Estimates, from a fitted model

Columns: ML-estimated photoemission threshold [eV]; ML-estimated average volume per atom [Å³]
InK3Sb2 3.06 37.7
Sr0.9Ca0.1C2Se2N2 7.06 20.6
CoAgSeF 5.50 15.77
NiZrO3 6.60 10.94
BiNaC4S4N4 6.98 19.21
V3ZnSiBi3O15 7.75 13.11
AlTm3P4 4.90 21.2
AlSe (aluminum monoselenide) 5.89 24.3
GaH5CBr3N2 6.59 16.74
tetragonal ZnI1.3Br0.7 (I41/acd) 7.39 34.8
MgGeP2 (magnesium germanium phosphide) 5.72 21.9
Zn2Nd2SrSe4S2 6.05 24.1
Eu2W5O18 7.49 13.87
LiSrP 3.92 22.0
CoRb2Br5 6.30 32.8
Na0.6Li1.4SnS3 6.65 22.2
Br3N 7.14 29.6
InLaAs2 4.48 25.7
hexagonal LiI0.86Br0.14 (P63mc) 7.16 29.7
Al0.7Ga0.3Sb 5.10 28.8
RbTbBr4 6.98 35.7
LaLi3P2 4.49 17.86
Cs3Rb7Na2Sb3P 1.81 41.6
SrTi0.95Fe0.05O3 6.86 11.79
MnBaSeF 4.41 22.2
cubic Nb2Sr2O6F (Fd-3m) 6.25 13.70
Li3Bi2Br9 7.40 29.1
Bi4LaCs9Br24 6.72 39.0
EuBr3 (europium(III) bromide) 6.57 30.1